Surrogate-model predictions for real and hypothetical materials (not calculations):

ML-DFT-r2SCAN gives La<sub>2</sub>MgCuPd<sub>5</sub> (space group Cmm2) an interband contribution to ε<sub>2</sub> at 2 eV of 16.0.
ML-DFT-r2SCAN predicts that Ta<sub>12</sub>MoSi<sub>7</sub> (space group R-3) has an interband contribution to ε<sub>2</sub> at 2 eV of 24.0.
ML-r²SCAN+rVV10 gives La<sub>3</sub>BTe<sub>2</sub> (space group P-31m) an interband contribution to ε<sub>2</sub> at 2 eV of 5.32.
ML-DFT-r2SCAN predicts that Mg<sub>15</sub>Nb<sub>6</sub>In<sub>9</sub>Ga<sub>40</sub> (space group R-3m) has an interband contribution to ε<sub>2</sub> at 2 eV of 33.1.
ML-DFT-r2SCAN gives Y<sub>4</sub>GaSeS<sub>2</sub> (space group P2/m) an interband contribution to ε<sub>2</sub> at 2 eV of 8.8.
ML-DFT-r2SCAN predicts that Hf<sub>3</sub>Ti<sub>3</sub>FeNiPt<sub>12</sub> (space group P1) has an interband contribution to ε<sub>2</sub> at 2 eV of 25.5.
ML-DFT-r2SCAN predicts that V<sub>5</sub>Fe<sub>4</sub>Ga (space group Pm) has an interband contribution to ε<sub>2</sub> at 2 eV of 24.0.
ML-r²SCAN+rVV10 predicts that La<sub>2</sub>Zn<sub>3</sub>Bi<sub>4</sub>Sb<sub>2</sub> (space group Imma) has an interband contribution to ε<sub>2</sub> at 2 eV of 25.2.
ML-DFT-r2SCAN predicts that Mg<sub>6</sub>HgIn (space group P-6m2) has an interband contribution to ε<sub>2</sub> at 2 eV of 19.4.
ML-DFT-r2SCAN predicts that SnNi<sub>2</sub>Ir (space group Pnma) has an interband contribution to ε<sub>2</sub> at 2 eV of 22.8.
ML-DFT-r2SCAN predicts that CuCo5Se8 (space group F-43m) has an interband contribution to ε<sub>2</sub> at 2 eV of 15.1.
ML-DFT-r2SCAN predicts that Pd4NMo (space group P-3m1) has an interband contribution to ε<sub>2</sub> at 2 eV of 21.5.